Values estimated by a neural network (not simulated directly)

1. La₆TcCl₁₀ in No. 1: ML-r2SCAN+rVV10 shifted to the HSE06 gap α at 589 nm (direct transitions only) 13.1 per μm
2. RbBaP in No. 36: ML-r2SCAN+rVV10 shifted to the HSE06 gap α at 589 nm (direct transitions only) 4.5 per μm
3. C₅H₃MgN₅O₂ in No. 14: ML-r2SCAN+rVV10 shifted to the HSE06 gap α at 589 nm (direct transitions only) 0.0 per μm
4. RbLaClF₇ in No. 216: ML-r2SCAN shifted to the HSE06 gap α at 589 nm (direct transitions only) 0.0 per μm
5. BaSb₂Se₄ in No. 166: ML-r2SCAN+rVV10 shifted to the HSE06 gap α at 589 nm (direct transitions only) 19.8 per μm
6. GaF₃ in No. 42: ML-r2SCAN shifted to the HSE06 gap α at 589 nm (direct transitions only) 0.0 per μm
7. Rb₂Li₃LuO₄ in No. 72: ML-r2SCAN shifted to the HSE06 gap α at 589 nm (direct transitions only) 0.0 per μm
8. C₁₃H₁₃AuO₆ in No. 2: ML-r2SCAN+rVV10 shifted to the HSE06 gap α at 589 nm (direct transitions only) 0.0 per μm
9. C₁₈H₂₄I₂ in No. 2: ML-r2SCAN+rVV10 shifted to the HSE06 gap α at 589 nm (direct transitions only) 0.0 per μm
10. In2TlYCl6 in P-1: ML-r2SCAN+U+rVV10 shifted to the HSE06 gap α at 589 nm (direct transitions only) 0.0 per μm
11. Pb(HF2)F in Cmce: ML-r2SCAN shifted to the HSE06 gap α at 589 nm (direct transitions only) 0.0 per μm
12. GdScGe2O7 in P63/mcm: ML-r2SCAN shifted to the HSE06 gap+SOC α at 589 nm (direct transitions only) 0.0 per μm